Bi2 Mg1 O6 Sn1 (space group #146) by ML-DFT-r2SCAN (remark: without LO-TO splitting) => highest zone-center phonon frequency 646 cm-1
Zr₀.₆Y₀.₄O₁.₈/silicon heterojunction by ML-r2SCAN with hybrid band edges (remark: a learned potential made the glass; this method failed a lab check) => electron barrier 1.40 eV
YTi/hafnium oxide, interfacial oxygen 2 nm⁻² by ML-DFT-r2SCAN (remark: a learned potential made the glass) => unrelaxed work of separation 3.97 J/m²
Ni1 O4 Rh1 Zn1(121) surface (space group #74) by ML-DFT-r2SCAN => work function 5.20 eV
h-YFeO₃(101̄0) surface (space group #185) by ML-DFT-r2SCAN => surface energy 1.13 J/m2
Cu2 Te3 Zn1 (space group #44), neutral Vac_Cu, in the copper-rich limit by ML-r2SCAN+rVV10 => formation energy 0.84 eV
Pa3 S1 Sn4(001) surface (space group #139) by an ML model of the study of adsorption in HSE06 (starting from r2SCAN+rVV10's structures) => adsorption energy of S by HSE06 -1.28 eV
Tm3GaS6 (space group Cmc21), (100) surface by ML-DFT-r2SCAN => surface energy 0.77 J/m2